Surrogate-model predictions

## wurtzite gallium nitride, C_Ga-Ni_Ga associate
ML-estimated DFT-HSE06 results
binding energy of the complex for p-type limit, EF = Ev (positive = bound): 0.42 eV

## alpha-quartz silica (P3_221), S_O-Sr_Si associate
ML-predicted DFT-HSE06 results
binding energy of the complex for (S_O-Sr_Si)²⁻ formed from S_O⁰ + Sr_Si²⁻ (positive = bound): 0.79 eV

## HfO2 (Pca21), Ca on Hf's site next to P on O's site
ML-estimated DFT-HSE06 results
binding energy of the complex for (Ca_Hf-P_O)⁵⁺ formed from Ca_Hf²⁻ + P_O⁷⁺ (positive = bound): 3.22 eV

## 3C-SiC (F-43m), Cl on C's site next to a vacancy of C
ML-predicted DFT-HSE06 results
binding energy of the complex for (Cl_C-V_C)⁰ formed from Cl_C⁺ + V_C⁰ + e⁻ (positive = bound): 1.94 eV